Surrogate-model predictions

Crystal; Symmetry; System; Functional; Remark; Result
β-Ga2O3; -; substitutional La on the Ga site next to W substituting for Ga; ML-estimated HSE06; shallow levels aren't counted; ε(+1/0) above the valence band maximum 3.54 eV
SnO2; P42/mnm; Sb interstitial with charge +1, rutile; ML-HSE06; -; kinetic barrier to long-range diffusion 0.73 eV
zinc-blende GaAs; F-43m; Sn on Ga's site next to interstitial Na; ML-predicted HSE06; shallow levels aren't counted; location of ε(+2/0) above the valence band edge 1.21 eV
Al2O3; -; Fe interstitial, q = 0, corundum; ML-estimated HSE06; -; energy barrier for diffusion (excluding formation) 1.99 eV
zinc-blende ZnSe; -; Cd on Zn's site next to Ta on Zn's site; estimated HSE06; shallow levels aren't counted; transition level above valence band (+1/0) 2.24 eV
Y3Al5O12; Ia-3d; Sb migration by the interstitial mechanism, garnet, charge +1; ML-estimated r2SCAN; -; migration barrier 0.84 eV
Ta; Im-3m; C substituting Ta and migrating via a Ta vacancy, bcc; surrogate r2SCAN; -; activation energy for migration 1.35 eV
w-AlN; -; single Ta atom replacing Al and H at an interstitial site on neighbouring sites; ML-predicted HSE06; shallow levels aren't counted; transition level above valence band (+1/0) 4.31 eV
alpha-GaN; -; nearest-neighbor pair of a chromium interstitial and germanium at a gallium site; ML-predicted HSE06; -; binding energy for Ge_Ga(+1) + Cr_i(+3) → Ge_Ga–Cr_i(+4) -1.59 eV
HfZrO4; Pc; Be_Hf-Ga_Hf complex, an ordered alloy; ML-HSE06; shallow levels aren't counted; ε(-1/-3) referenced to the valence band edge 1.74 eV
monoclinic HfO2; -; As substituting for Hf and a single Al atom replacing Hf side by side; estimated HSE06; shallow levels aren't counted; position of the 0/-2 level above the VBM 3.49 eV
rock-salt MgO; -; complex of lanthanum in place of one magnesium atom and a missing oxygen atom; ML-estimated HSE06; shallow levels aren't counted; location of ε(+3/+2) above the valence band edge 1.95 eV
monoclinic ZrO2; -; Te_O substitutional defect directly beside O occupying one Zr site; surrogate HSE06; -; energy gain upon O_Zr(-4) + Te_O(0) → O_Zr–Te_O(-4) 2.61 eV
InGaZnO4; P2/m; Al on Ga's site next to La on Ga's site, an ordered alloy; surrogate HSE06; shallow levels aren't counted; transition level for +1/0 relative to the VBM 0.35 eV
CaF2; Fm-3m; As on Ca's site next to Be on Ca's site; ML-predicted HSE06; -; energy released by the reaction As_Ca(-2) + Be_Ca(0) → As_Ca–Be_Ca(-2) 1.04 eV
4H-SiC; P63mc; F on C's site next to interstitial vanadium (V, which isn't a vacancy); ML-DFT-HSE06; -; complex binding energy (positive if bound) for F_C^+ + vanadium_i^0 ⇌ (F_C-vanadium_i)^+ 1.89 eV
α-quartz SiO2; -; S_O-F_i complex; surrogate HSE06; shallow levels aren't counted; thermodynamic +3/+2 level above the valence band 0.12 eV
SiGe, ordered as zinc blende (the real alloy is random); -; substitutional carbon on the silicon sublattice beside carbon replacing a germanium atom; estimated HSE06; -; energy lowering upon pairing, C_Ge(0) + C_Si(0) + 2 e⁻ → C_Ge–C_Si(-2) -0.39 eV
zinc-blende CdTe; F-43m; Mo_Cd-H_i pair; ML-predicted HSE06; shallow levels aren't counted; ε(+1/-1) measured down from the conduction band edge 0.18 eV
β-Si3N4; P63/m; Fe-on-Si substitution with K at a site normally held by Si as its nearest neighbour; ML-estimated HSE06; shallow levels aren't counted; (-4/-5) level measured from the valence band maximum 4.88 eV
diamond; -; aluminum substituting for carbon paired with gallium at a carbon site; surrogate HSE06; -; binding energy of the pair in charge state -1 0.19 eV
h-BN; P63/mmc; Li on B's site next to interstitial C; ML-HSE06; shallow levels aren't counted; ε(0/-1) − E_V 2.76 eV
bixbyite Sc2O3; -; In_Sc-Te_O pair; surrogate HSE06; -; stabilization energy of the pair in In_Sc(-2) + Te_O(0) → In_Sc–Te_O(-2) 0.94 eV
hexagonal La2O3; P-3m1; Br on O's site next to interstitial Cl; ML-HSE06; shallow levels aren't counted; transition level below conduction band (0/-2) 0.54 eV
wurtzite ZnO; -; nearest-neighbour pair of the Cu_Zn substitutional defect and Br at a site normally held by O; surrogate HSE06; -; binding energy (positive if they attract) (Br_O(+1) + Cu_Zn(0) → Br_O–Cu_Zn(+1)) 0.37 eV
Mo; -; Li_Mo with a neighbouring V_Mo, bcc; ML-estimated r2SCAN; -; hopping barrier for long-range diffusion 1.27 eV
Si2N2O; Cmc21; Si monovacancy directly beside the Hf_Si substitutional defect; estimated HSE06; shallow levels aren't counted; ε(-1/-2) − E_V 2.99 eV
diamond-cubic Ge; Fd-3m; As atom occupying a Ge site paired with a N atom at an interstitial site; surrogate HSE06; -; binding energy (positive if they attract) (As_Ge(+1) + N_i(0) → As_Ge–N_i(+1)) 0.23 eV
c-In2O3; -; Nb_In substitution paired with a H_i interstitial; ML-predicted HSE06; shallow levels aren't counted; +3/+1 level relative to the VBM 2.57 eV
wurtzite BeO; -; Mo on Be's site next to N on O's site; ML-estimated HSE06; shallow levels aren't counted; +1/0 level, VBM-referenced 5.3 eV
AlAs; F-43m; interstitial tin diffusion, zinc-blende, charge +2; ML-r2SCAN; -; migration barrier 1.31 eV
tetragonal SrTiO3; -; Ta_Sr-Zr_Sr pair; ML-estimated HSE06; -; binding energy (positive if they attract) (Ta_Sr(+3) + Zr_Sr(+2) → Ta_Sr–Zr_Sr(+5)) 0.03 eV